Compound  Space group  System  Functional  Remark  Result
amorphous Si53Zr47 oxide  -  -  ML-r2SCAN+rVV10  a learned potential made the glass  Young's modulus 85 GPa
Ir4Si3  No. 230  -  ML-r2SCAN meta-GGA  -  bulk modulus 273 GPa
amorphous Fe75Sc16Y9  -  -  ML-r2SCAN meta-GGA  a learned potential made the glass  density 6.16 g/cm³
Re3TeHSe3  P1  -  ML-HSE06 hybrid DFT  -  electronic permittivity 10.1
carbon  No. 194  Co as a dilute alloying solute  ML-r2SCAN+rVV10  -  heat of solution from its element 5.32 eV
Ti3La3SiO11  No. 1  -  ML-r2SCAN+U  -  hole mass 8.3 m_e
bcc niobium  -  Cr as a dilute alloying solute  ML-r2SCAN meta-GGA  -  heat of solution from its element 0.41 eV
NaBr11  P-1  -  ML-r2SCAN+rVV10  -  hole mass 2.35 m_e
Fe2SrGe2  No. 70  -  ML-r2SCAN meta-GGA  -  plasma frequency 1.15 eV
C2H6MnO6S  No. 70  -  ML-HSE06 hybrid DFT  -  electronic permittivity 2.46
InAs/In0.5625Al0.3125Ga0.125As on GaSb(001)  -  -  ML-HSE06 + spin-orbit coupling  this method failed a lab check  hole barrier from the first layer into the second 0.02 eV
Ag0.5Na0.5Ta0.25Nb0.75O3/sodium tantalate heterojunction on a (001) SrHf0.75Ti0.25O3 substrate  -  -  an ML model of a dielectric-dependent hybrid + spin-orbit coupling  this method failed a lab check  hole barrier from the first layer into the second 0.53 eV
ordered Hf0.75Zr0.25W2N4  No. 25  -  ML-r2SCAN meta-GGA  -  resistivity at 300 K 52 μΩ cm
CaZnF4(101)/germanium(100), coincidence cell 4  -  -  ML-r2SCAN+rVV10  this method failed a lab check  work of separation 0.91 J/m²
ZrCs2Te3O12  No. 137  -  ML-HSE06 hybrid DFT  without LO-TO splitting  highest zone-center phonon frequency 870 cm⁻¹
amorphous Ta55Bi23Ti17Ga5 oxide  -  -  ML-r2SCAN with HSE06's shift  a learned potential made the glass; this method failed a lab check  predicted Tauc gap 4.18 eV